Estimates, from a fitted model

# ML-estimated coefficient of linear thermal expansion [×10⁻⁶ K⁻¹]; ML-estimated mean atomic volume [Å³]; ML-estimated Debye temperature Θ_D [K]
MgAg0.912Cu0.038Sb | 20.8, 22.5, 221
Y₁.₉Mn₀.₁H₂C | 10.4, 13.78, 454
Pr₀.₉Tb₀.₁Co₀.₈Bi₂.₀₃ | 14.2, 25.4, 189
S17Ge31 | 16.4, 21.2, 267
C₂Ta₂O | 4.7, 12.04, 416
GdZnSb | 15.1, 23.9, 258
MnSnO₄ | 4.9, 10.54, 595
CuH₈N₂O₁₀ | 24.1, 9.39, 328
Pt3CuO6 | 6.8, 11.29, 315
LaVS4 | 11.3, 22.8, 264
In₀.₈₅Ti₂Sn₀.₁₅C | 9.4, 14.95, 508
TiGa₂PdO₆ | 8.3, 10.61, 526
Rb₆MgS₄ | 28.6, 32.9, 185
Tb₀.₈Dy₀.₂ | 10.5, 31.6, 168
Pt₀.₈₆Ir₀.₁₄ | 8.7, 14.94, 244
Zn₀.₇₈Co₀.₂₂O | 7.1, 11.77, 422